Estimates, from a fitted model

Columns: ML-estimated Debye temperature Θ_D [K]; ML-estimated thermal conductivity [W m⁻¹ K⁻¹]; ML-estimated average atomic volume [Å³]; ML-estimated highest phonon frequency ω_max [cm⁻¹]
CdFe₂Se₄, 193 2.83 23 269
PdGaSb₂ (Fm3̄m), 239 20.8 22 196
Ta₄Te₁₆Ru₃, 163 3.08 26 225
YV₀.₄₁₂Mn₁.₆₄₈O₁₂.₂₃Al₇.₇₁, 687 4.55 10.5 811
Fe₃B₂Te, 427 13.2 11.7 641
Tm₂Tl, 179 9.0 27 138
Sm₉Gd₂Tl₃Fe₆, 192 3.88 24 201
La₃SnC, 244 6.3 28 300
Ca₂Na₅O₆, 491 3.98 13.6 614
Si₀.₉₁Sn₀.₀₉, 509 22.8 21 515
SiPtSn, 243 24.7 18.7 276
HfTb₂Ga₄, 298 12.5 21 237
O4PbRbRu, 207 1.45 17.9 753
TiPt₇, 274 33.7 14.9 215
NbAl₁.₇₈Cu₀.₂₂, 494 15.5 15.9 424
Al3IrSi, 404 10.3 15.4 436
DyCu₄Ag, 274 31.1 15.0 273
YbZnGa, 254 18.7 21 199
Ti₃P₂, 489 8.5 14.8 430
Rb₄Cd₇As₇, 192 1.56 28 183
B₂Cl₂Ho₂O₅, 358 3.38 14.7 1395
Ti2.43Cr0.57, 356 13.3 16.3 281
Pr₂Zr₂FeAgS₉, 284 0.98 21 378
Br₀.₂Co₀.₈₅S₄Ta₁.₈ (C2/m), 268 2.41 18.3 423
Si₀.₆Ge₀.₄Se₂, 199 2.03 27 467
CaZnSn₂N₄, 419 10.4 14.5 687
LaNb2In20, 186 11.1 25 191
YBaNiO₄ (I4/mmm), 374 2.87 13.3 634
LaRhPd, 221 16.3 19.2 209
Ba4In5P5, 227 1.46 29 267
C₀.₃Os₀.₇O₂, 395 14.9 11.0 1324
CrAl₂Sn₅, 233 12.9 22 279